Machine-learning estimates, not calculations

Task: estimate the ML-estimated r2SCAN+rVV10 result for I4/mmm Gd2BiO2(103) on R-3m RbLuS2(10-14) (remark: this method failed a lab check: work of separation).
Answer: interface separation energy 1.02 J m-2

Q: What does ML-estimated r2SCAN+rVV10 give for the Mn5Si3-type Y5Si3(10-10)/CrB-type TaB(010) interface?
A: The interface separation energy is 3.69 J m-2.

Q: What does ML-estimated r2SCAN+rVV10 give for Pnma IrGe(001) on Fm-3m Ag(111)?
A: The interface separation energy is 2.06 J m-2.

Task: estimate the ML-estimated r2SCAN+rVV10 result for the rock-salt HgPo(100)/cubic ScAs(100) interface.
Answer: interface separation energy 0.78 J m-2

Task: estimate the ML-estimated r2SCAN+rVV10 result for the cubic CsPbF3(110)/rhombohedral Ga2O3(01-12) interface.
Answer: interface separation energy 0.91 J m-2

Task: estimate the ML-estimated r2SCAN+rVV10 result for Pb(111) deposited on anatase-structured TiO2(001) (remark: this method failed a lab check: a work of adhesion's change between two substrates).
Answer: work of interfacial separation per unit area 0.54 J m-2

Q: What does ML-estimated r2SCAN+rVV10 give for the bcc W(110)/hexagonal WSe2(0001) interface (remark: this method failed a lab check: work of separation)?
A: The interface separation energy is 1.16 J m-2.

Task: estimate the ML-estimated r2SCAN+rVV10 result for I-42m Cu2CdGeSe4(001) on Fm-3m Mg2Ge(111).
Answer: interface separation energy 0.93 J m-2

Task: estimate the ML-estimated r2SCAN+rVV10 result for Mg(0001) deposited on polar orthorhombic hafnia-structured HfO2(100) (remark: this method failed a lab check: a work of adhesion's change between two substrates).
Answer: work of interfacial separation per unit area 0.95 J m-2

Task: estimate the ML-estimated r2SCAN+rVV10 result for the cubic ZrRu(100)/pyrite-type RuTe2(100) interface (remark: this method failed a lab check: work of separation).
Answer: interface separation energy 2.88 J m-2

Task: estimate the ML-estimated r2SCAN+rVV10 result for the tetragonal Nb5Se4(100)/cubic KBr(100) interface (remark: this method failed a lab check: work of separation).
Answer: interface separation energy 0.12 J m-2

Q: What does ML-estimated r2SCAN+rVV10 give for the tetragonal BaTe3(001)/rhombohedral NaTmS2(10-14) interface?
A: The interface separation energy is 0.36 J m-2.

Q: What does ML-estimated r2SCAN+rVV10 give for the tetragonal NbAs(001)/cubic LiBr(100) interface (remark: this method failed a lab check: work of separation)?
A: The interface separation energy is 0.93 J m-2.

Q: What does ML-estimated r2SCAN+rVV10 give for the cubic La2Hf2O7(110)/monoclinic SrNb2O6(010) interface?
A: The interface separation energy is 1.42 J m-2.

Task: estimate the ML-estimated r2SCAN+rVV10 result for the tetragonal V8N(100)/cubic YIr2(110) interface.
Answer: interface separation energy 5.19 J m-2

Task: estimate the ML-estimated r2SCAN+rVV10 result for the AuCu3-type TmIn3(111)/trigonal CaZn2As2(0001) interface (remark: this method failed a lab check: work of separation).
Answer: interface separation energy 1.14 J m-2

Q: What does ML-estimated r2SCAN+rVV10 give for Fm-3m TiN(100) on Pnnm CaCl2(010) (remark: this method failed a lab check: work of separation)?
A: The interface separation energy is 0.34 J m-2.

Q: What does ML-estimated r2SCAN+rVV10 give for Pnma NiGe(011) on P63/mmc Li3As(10-11) (remark: this method failed a lab check: work of separation)?
A: The interface separation energy is 1.32 J m-2.

Task: estimate the ML-estimated r2SCAN+rVV10 result for the cubic ScS(100)/fcc Al(100) interface.
Answer: interface separation energy 1.15 J m-2

Task: estimate the ML-estimated r2SCAN+rVV10 result for the rhombohedral NiS(11-20)/cubic LaMg(110) interface.
Answer: interface separation energy 3.25 J m-2

Task: estimate the ML-estimated r2SCAN+rVV10 result for the hexagonal Ti(10-11)/tetragonal TaAs(103) interface.
Answer: interface separation energy 3.97 J m-2

Q: What does ML-estimated r2SCAN+rVV10 give for the hexagonal BaAg5(0001)/orthorhombic BaPdS2(010) interface (remark: this method failed a lab check: work of separation)?
A: The interface separation energy is 1.12 J m-2.

Q: What does ML-estimated r2SCAN+rVV10 give for the tetragonal TiAlN2(001) [rock salt (100)]/hexagonal Hf2S(0001) interface?
A: The interface separation energy is 3.25 J m-2.

Task: estimate the ML-estimated r2SCAN+rVV10 result for F-43m BeTe(110) on I-42d ZnSnP2(110).
Answer: interface separation energy 1.52 J m-2

Task: estimate the ML-estimated r2SCAN+rVV10 result for the tetragonal Ta2B(101)/hcp Er(0001) interface.
Answer: interface separation energy 3.5 J m-2

Task: estimate the ML-estimated r2SCAN+rVV10 result for P63/mmc Ti2AlN(0001) on Fdd2 Y3Ge5(010).
Answer: interface separation energy 3.11 J m-2

Task: estimate the ML-estimated r2SCAN+rVV10 result for the orthorhombic YF3(111)/orthorhombic RbO(011) interface.
Answer: interface separation energy 0.68 J m-2

Q: What does ML-estimated r2SCAN+rVV10 give for the bcc Na(110)/cubic SrF2(110) interface (remark: this method failed a lab check: work of separation)?
A: The interface separation energy is 0.44 J m-2.

Task: estimate the ML-estimated r2SCAN+rVV10 result for the α2-Ti3Al(10-10)/cubic TiW(100) [bcc (100)] interface.
Answer: interface separation energy 3.96 J m-2

Q: What does ML-estimated r2SCAN+rVV10 give for the hexagonal Zr(10-10)/cubic MgAg(111) interface?
A: The interface separation energy is 2.61 J m-2.

Task: estimate the ML-estimated r2SCAN+rVV10 result for the cubic LaSe(100)/TaN(10-10) (P-6m2) interface.
Answer: interface separation energy 2 J m-2

Task: estimate the ML-estimated r2SCAN+rVV10 result for the tetragonal Mo2B(101)/cubic Nb3Sn(110) interface.
Answer: interface separation energy 5.69 J m-2